Rough figures, taken from calculations and perturbed at random

crystal & symmetry & case & functional & remark & result \\
\hline
wurtzite GaN & - & In_Ga substitutional defect and the Al-on-Ga substitution on neighbouring sites & approximate HSE06 & - & binding energy in the neutral charge state 0.24 eV \\
α-Al2O3 & R-3c & nearest-neighbour pair of the Ti_Al substitutional defect and one Y atom in place of a host Al atom & approximate HSE06 & - & defect-pair binding energy for Ti_Al(+1) + Y_Al(+1) → Ti_Al–Y_Al(+2) 0.32 eV \\
monoclinic ZrO2 & P21/c & Ca substituting for Zr immediately neighbouring one Ti atom in place of a host Zr atom & approximate HSE06 & the host may rearrange around Ca_Zr–Ti_Zr(0); the host may rearrange around Ca_Zr(0) & binding energy associated with Ca_Zr(0) + Ti_Zr(0) → Ca_Zr–Ti_Zr(0) -0.01 eV \\
m-HfO2 & - & F_O-Zr_Hf complex & approximate HSE06 & - & charge-conserving binding energy for F_O(0) + Zr_Hf(-1) → F_O–Zr_Hf(-1) 0.46 eV \\
rutile TiO2 & P42/mnm & complex of Al at a Ti site and a F atom occupying an O site & approximate HSE06 & sensitive to the host's soft mode & binding energy associated with Al_Ti(-1) + F_O(0) → Al_Ti–F_O(-1) -0.16 eV \\
bixbyite Sc2O3 & - & nearest-neighbour configuration of N occupying one O site and substitutional N on the O site & approximate HSE06 & the host may rearrange around N_O–N_O(+4) & Fermi-level-dependent binding energy at the host's own trapped hole's level -1.88 eV \\
β-Ga2O3 & - & Li on the Ga site next to a missing O atom & approximate HSE06 & - & ε(0/-2) − E_V 3.45 eV \\
BN & - & He in interstitial configuration, q = 0, hexagonal & approximate r2SCAN & - & diffusion barrier (within the (0 0 1) plane) 0.17 eV \\
ZB InP & - & first-neighbour pair formed by the P_In substitutional defect and the P-on-In substitution & approximate HSE06 & - & energy of the +2/0 transition below the conduction band bottom -0.04 eV \\
A-type La2O3 & - & complex of a Sr_La substitution and an O vacancy & approximate HSE06 & - & (0/-1) level measured from the valence band maximum 4.14 eV \\
zinc-blende SiGe & F-43m & F interstitial, an ordered alloy & approximate HSE06 & F_i(+1) can rearrange into a lower defect; F_i can rearrange into a lower defect & +1/-1 thermodynamic level below the CBM 1.02 eV \\
alpha-quartz SiO2 & P3221 & C on the O sublattice with one Zr atom in place of a host Si atom as its nearest neighbour & approximate HSE06 & C_O–Zr_Si(+3) has rearranged away from the named sites; C_O–Zr_Si(+3) may not be converged; C_O–Zr_Si(+2) may not be converged & transition level above valence band (+3/+2) 1.12 eV \\
InGaZnO4 & P2/m & Sn on Ga's site next to a vacancy of O, an ordered alloy & approximate HSE06 & - & binding energy at E_F = mid-gap -0.95 eV \\
Si & Fd-3m & Ar in interstitial configuration [0], diamond-cubic & approximate r2SCAN & - & migration barrier (in all three dimensions) 1.21 eV \\
bulk 2H-MoS2 & - & W_Mo-H_i pair & approximate HSE06 & - & binding energy of the pair in charge state +1 -0.03 eV \\
4H-SiC & - & complex of a single S atom replacing C and O occupying one C site at nearest-neighbour separation & approximate HSE06 & - & +1/0 level, VBM-referenced 2.83 eV \\
tetragonal SrTiO3 & - & +4 state of the Ru interstitial, unpaired electrons: 2 & approximate r2SCAN & The search reached its limit of time before it had tried every likely hop, so a lower path is likelier than usual; The test that the top is a first-order saddle didn't settle & migration enthalpy (in all three dimensions) 0.48 eV \\
zinc-blende ZnTe & - & vacancy-assisted Cl on Te sites (with V_Te) [+3] & approximate r2SCAN & The guest and the vacancy have formal charges of one sign, so they may repel, and be kept together only by the definition; The lowest form's or the saddle's largest moves, in the smaller cell and then in HSE06, add up to over 0.8 Å, so HSE06's value is less sure & diffusion barrier (in all three dimensions) 1.48 eV \\
HfZrO4 & Pc & La_Hf-Si_Hf pair, an ordered alloy & approximate HSE06 & La_Hf–Si_Hf(-1) can rearrange into a lower defect; some electrons of La_Hf–Si_Hf(-3) may be the host's own & -1/-3 thermodynamic level below the CBM 0.87 eV \\
zinc-blende AlAs & F-43m & single O atom replacing As next to the H interstitial & approximate HSE06 & - & defect-pair binding energy for O_As(+1) + H_i(-1) → O_As–H_i(0) 1.81 eV \\
ZnO & - & interstitially diffusing Pd in charge state 0, wurtzite & approximate HSE06 & - & migration barrier (in all three dimensions) 0.89 eV \\
TiSi2 & - & W_Ti with a neighbouring V_Ti, C54 & approximate r2SCAN & In r2SCAN the search met a form with two or more host atoms on other elements' sites, 1.3 eV under the path's top & diffusion barrier (in all three dimensions) 4.91 eV \\
In2O3 & - & substitutional La on the In sublattice diffusing with a In vacancy in the -3 charge state, bixbyite & approximate HSE06 & - & kinetic barrier to long-range diffusion (in all three dimensions) 2.48 eV \\
β-Si3N4 & - & interstitial Ge atom carrying total charge +2 & approximate r2SCAN & - & kinetic barrier to long-range diffusion (along [0 0 1]) 0.11 eV \\
rutile SnO2 & - & Sb-on-Sn substitution with Zn on the Sn sublattice as its nearest neighbour & approximate HSE06 & - & complex binding energy for total charge +1 0.17 eV \\
germanium & - & Ge vacancy and Si occupying one Ge site on neighbouring sites & approximate HSE06 & - & 0/-1 charge-state transition energy above the VBM 0.27 eV \\
wurtzite AlN & P63mc & nearest-neighbor pair of Hf on the Al site and a Ca atom occupying an Al site & approximate HSE06 & at or just beyond a band edge in HSE06 & thermodynamic charge transition level (-1/-2) from the valence band 5.94 eV \\
C-type Y2O3 & - & substitutional Ge on the Y site with Al on the Y sublattice as its nearest neighbour & approximate HSE06 & - & +1/-1 thermodynamic level below the CBM 1.81 eV \\
zinc-blende GaP & F-43m & Te substituting for P next to Cd at a site normally held by Ga & approximate HSE06 & - & complex binding energy with E_F at mid-gap 0.33 eV \\
bulk 2H-WS2 & - & W monovacancy directly beside the O-on-S substitution & approximate HSE06 & - & binding energy (attraction positive) for O_S(0) + v_W(-2) → O_S–v_W(-2) 0.29 eV \\
orthorhombic Si2N2O & - & N vacancy & approximate HSE06 & v_N(0) can rearrange into a lower defect; v_N can rearrange into a lower defect & location of ε(0/-1) above the valence band edge 3.19 eV \\
In0.5Ga0.5As, with In and Ga in alternate (001) planes (the real alloy is mostly random) & - & Si on In's site next to Sn on In's site & approximate HSE06 & - & charge-neutral pair binding energy -0.75 eV \\